# Output of a DFT surrogate for materials that may not exist (not calculations)

1. Al0.3125Ga0.6875As0.9375P0.0625–GaP0.875As0.125 heterointerface grown on In0.1875Al0.8125As(110): ML-HSE06+SOC (remark: this method failed a lab check) conduction band offset (second layer relative to the first layer) -0.12 eV
2. In0.25Al0.4375Ga0.3125N/In0.0625Al0.3125Ga0.625N on GaN(10−10): ML-HSE06+SOC (remark: this method failed a lab check) conduction band offset (second layer relative to the first layer) 0.33 eV
3. Ga0.125In0.875As–Al0.375In0.625As heterointerface grown on GaSb(110): ML-HSE06+SOC (remark: this method failed a lab check) conduction band offset (second layer relative to the first layer) 0.37 eV
4. InAs–Hg0.375Cd0.625S0.625Se0.0625Te0.3125 heterointerface grown on InAs(110): ML-HSE06+SOC (remark: this method failed a lab check) conduction band offset (second layer relative to the first layer) 0.09 eV
5. In0.3125Al0.6875As0.3125Sb0.6875–In0.1875Ga0.8125As0.0625P0.125Sb0.8125 heterointerface grown on GaSb(110): ML-HSE06+SOC (remark: this method failed a lab check) conduction band offset (second layer relative to the first layer) -0.58 eV
6. Zn0.5Cd0.5S/AlAs on GaP(110): ML-HSE06+SOC (remark: this method failed a lab check) conduction band offset (second layer relative to the first layer) 0.07 eV
7. InP–Cd0.3125Mg0.6875S0.125Se0.875 heterointerface grown on Ge(110): ML-HSE06+SOC (remark: this method failed a lab check) conduction band offset (second layer relative to the first layer) 0.20 eV
8. Zn0.1875Mg0.8125S/GaAs0.8125P0.1875 on GaAs(110): ML-HSE06+SOC (remark: this method failed a lab check) conduction band offset (second layer relative to the first layer) -0.33 eV
9. CdSe–Hg0.25Mg0.75S0.75Te0.25 heterointerface grown on In0.375Al0.625As(001): ML-HSE06+SOC (remark: this method failed a lab check) conduction band offset (second layer relative to the first layer) 0.54 eV
10. In0.375Al0.0625Ga0.5625As–Ga0.5625Al0.4375As heterointerface grown on In0.1875Ga0.8125As(001): ML-HSE06+SOC (remark: this method failed a lab check) conduction band offset (second layer relative to the first layer) 0.61 eV
11. Cd0.375Zn0.625Se–Cd0.625Mg0.375S0.6875Se0.25Te0.0625 heterointerface grown on Si(001): ML-HSE06+SOC (remark: this method failed a lab check) conduction band offset (second layer relative to the first layer) -0.05 eV
12. In0.125Ga0.875Sb/GaSb on InP(001): ML-HSE06+SOC (remark: this method failed a lab check) conduction band offset (second layer relative to the first layer) 0.11 eV